Machine-learning estimates, not calculations

crystal & space group & case & functional & result \\
\hline
alpha-Al2O3 & R-3c & Be on Al's site next to Y on Al's site & surrogate HSE06 hybrid DFT & E$_b$ for Fermi level in the middle of the gap (energy released on pairing) 0.27 eV \\
monoclinic HfO$_2$ & P2$_1$/c, #14 & hafnium-site cadmium neighboring oxygen-site fluorine (Cd$_\text{Hf}$–F$_\text{O}$) & ML-predicted HSE06 hybrid DFT & E$_b$ for Fermi level at the host's own trapped hole's level (energy released on pairing) 0.16 eV \\
4H-SiC & P6$_3$mc, #186 & carbon-site aluminum neighboring a hydrogen interstitial defect (Al$_\text{C}$–H$_\text{i}$) & surrogate HSE06 hybrid DFT & E$_b$ for Al$_\text{C}$′ + H$_\text{i}^{•}$ ⇌ (Al$_\text{C}$–H$_\text{i}$)$^{×}$ (energy released on pairing) 1.68 eV \\
c-Si & - & substitutional sulfur dopant neighboring a beryllium interstitial defect (S$_\text{Si}$–Be$_\text{i}$) & ML-HSE06 hybrid DFT & E$_b$ for S$_\text{Si}^{×}$ + Be$_\text{i}^{×}$ ⇌ (S$_\text{Si}$–Be$_\text{i}$)$^{×}$ (energy released on pairing) 1.2 eV \\
wurtzite GaN & - & gallium-site zinc neighboring a nickel interstitial defect (Zn$_\text{Ga}$–Ni$_\text{i}$) & estimated HSE06 hybrid DFT & E$_b$ for neutral pair from neutral constituents (energy released on pairing) 2.49 eV \\